| formula | space group | method | total (electronic + ionic) dielectric constant |
|---|---|---|---|
| CsK2Zn2F7 | Cmm2 | ML-r2SCAN+U and HSE06 | 8.0 |
| Mg$_{3}$Se$_{2}$S | Immm, #71 | ML-r2SCAN and r2SCAN+rVV10 | 16.0 |
| Rb3SiF7 | P4/mbm | ML-DFT-r2SCAN | 6.8 |
| Li$_{4}$Sc$_{3}$Zr$_{7}$Ir$_{8}$Cu$_{3}$Sn$_{6}$Sb$_{4}$ | Cm, #8 | ML-DFT-r2SCAN | 26.6 |
| Cs2KBa3B9H36 | Pna21 | ML-DFT-r2SCAN | 6.49 |
| barium cadmium zinc oxide Ba$_{14}$CdZnO$_{16}$ | Pmmm, #47 | ML-DFT-r2SCAN | 52.9 |
| Ba$_{4}$MgV$_{2}$SO$_{12}$ | Cmcm, #63 | ML-DFT-r2SCAN | 14.1 |
| Au$_{2}$O$_{3}$ (gold(III) oxide) | Ia$\bar{3}$, #206 | ML-DFT-HSE06 | 8.1 |
| Y7Sc7Au2O24 | C2/c | ML-DFT-HSE06 | 18.8 |
| Ca$_{6}$Ge$_{2}$Bi$_{2}$S$_{3}$N$_{12}$ | Cmm2, #35 | ML-r2SCAN and HSE06 | 22.9 |
| Sr$_{4}$Ga$_{5}$Sb$_{3}$S$_{6}$ | P2$_{1}$, #4 | ML-r2SCAN and r2SCAN+rVV10 | 14.1 |
| AlGeSbAs$_{2}$ | P4$_{2}$/m, #84 | ML-r2SCAN and r2SCAN+rVV10 | 12.0 |
| Y$_{2}$OS$_{2}$ | Pnma, #62 | ML-r2SCAN and PBEsol | 16.0 |
| RbAg2AuS2 | C2/m | ML-DFT-r2SCAN | 8.3 |
| VNiAg$_{2}$Mo$_{2}$S$_{2}$O$_{16}$ | P3, #143 | ML-r2SCAN+U and HSE06 | 10.8 |
| silver iridium fluoride Ag$_{3}$IrF$_{6}$ | P2$_{1}$/c, #14 | ML-DFT-r2SCAN | 8.3 |
| thallium gadolinium telluride TlGdTe$_{2}$ | I4/mmm, #139 | ML-r2SCAN+rVV10 and PBEsol | 26.7 |
| radium strontium telluride Ra$_{3}$SrTe$_{4}$ | Cmmm, #65 | ML-r2SCAN and r2SCAN+rVV10 | 11.4 |
| gold aluminum telluride AuAl$_{5}$Te$_{8}$ | P$\bar{4}$2m, #111 | ML-r2SCAN and r2SCAN+rVV10 | 10.6 |
| zinc palladium oxide ZnPdO$_{3}$ | R$\bar{3}$, #148 | ML-r2SCANh | 14.0 |
| SrAl2Te2S2 | Cccm | ML-r2SCAN and r2SCAN+rVV10 | 9.8 |
| lanthanum indium oxide La$_{4}$In$_{2}$O$_{9}$ | P1, #1 | ML-DFT-r2SCAN | 17.8 |
| Y4Mn8MoO22 | P21 | ML-r2SCAN+U and HSE06 | 17.5 |
| magnesium scandium oxide MgSc$_{2}$O$_{4}$ | Pnma, #62 | ML-DFT-r2SCAN | 27.7 |
| Sn2Bi3B3S13 | R3 | ML-DFT-r2SCAN | 24.2 |
| silver nickel manganese sulfide Ag$_{2}$NiMn$_{2}$S$_{6}$ | C2/m, #12 | ML-DFT-r2SCAN | 18.1 |
| CdAlSbS | R3m, #160 | ML-r2SCANh | 10.0 |
| SrWF6 | R-3 | ML-r2SCAN+U and HSE06 | 5.25 |
| MgCdSi$_{2}$P$_{4}$ | I$\bar{4}$, #82 | ML-r2SCANh | 10.5 |
| MnBr2·2H2O | C2/m | ML-r2SCAN+U and HSE06 | 7.5 |
| potassium sodium lithium phosphide K$_{4}$NaLiP$_{18}$ | P1, #1 | ML-DFT-r2SCAN | 9.0 |
| C$_{24}$H$_{26}$O$_{6}$S$_{2}$ | P2$_{1}$, #4 | ML-DFT-r2SCAN | 3.76 |